Machine-learning estimates, not calculations

ML-r²SCAN+rVV10 gives thulium oxysulfide (0001) (P-3m1) on platinum tetrafluoride (110) (Fdd2) a work of separation of 1.14 J/m².